Estimates, from a fitted model

# ML-estimated hardness [GPa]
Nb6.41Co6.59 11.6
Ag3BiTe3 0.92
Ag3Ba2Rb3Se8 (space group F-43m) 1.11
HfPb1.2Sn0.8 2.09
La0.4Nd0.6 0.51
Pt3GeC2 (space group P63/mmc) 6.2
Ti0.82Te0.1Al0.324In0.756 3.79
Al2CCrHo4Si4 6.2
Pr2FeC4 8.9
SrSmRbS3 1.92
Rh0.73Pd1.27 (space group Pm-3m) 0.88
CaRu2 4.84
Pb1.22Bi0.78Pd 2.21
ordered Ca2Ge0.5Si0.5 2.44
Ti2Al0.6Sn0.4C (space group P63/mmc, #194) 4.74
Cd3As1.5P0.5 1.78
GdTlFeS3 1.66
Sb0.876Bi2.044Pb0.02Te1.01Se1.73S0.32 0.91
YH1.84F0.04 3.82
Y0.77Zr0.23 0.72
PZn12 3.05
LaB5.94Mn0.06 24.2
W0.86Mo0.14B2 21.6
Sr3Ta2CoO9 9.3